Estimates for ideal, clean interfaces

Formula & Functional & Remark & Work of separation [J/m²] \\
\hline
cubic RbCl(100) with a rhombohedral Ga₃PO₇(112̄0) overlayer & ML-predicted r²SCAN+rVV10 & - & 1.17 \\
tetragonal AlInP₂(112) [zincblende (110)] with a rhombohedral As(0001) overlayer & ML-predicted r²SCAN+rVV10 & this method failed a lab check: work of separation & 0.44 \\
hexagonal WC(101̄0) with a tetragonal CrO₂(110) overlayer & ML-predicted r²SCAN+rVV10 & - & 1.39 \\
cubic Pt(111) with a cubic ThSe(100) overlayer & ML-predicted r²SCAN+rVV10 & - & 3.9 \\
Pnma PdGe(101) on Pnma AlO2H(100) & ML-predicted r²SCAN+rVV10 & this method failed a lab check: work of separation & 0.49 \\
cubic HoTl(110) with an orthorhombic ZrSi₂(021) overlayer & ML-predicted r²SCAN+rVV10 & - & 2.29 \\
cubic Cu₃NbS₄(110) with an orthorhombic Ir₂Si(001) overlayer & ML-predicted r²SCAN+rVV10 & this method failed a lab check: work of separation & 1.87 \\
cubic NbC(100) with a cubic YMg(100) overlayer & ML-predicted r²SCAN+rVV10 & - & 2.33 \\
P63/mmc Ti2AlN(0001) on Pm-3m NdHg(100) & ML-predicted r²SCAN+rVV10 & - & 3.15 \\
cubic RhSi(111) with a cubic LaSn₃(111) overlayer & ML-predicted r²SCAN+rVV10 & - & 2.89 \\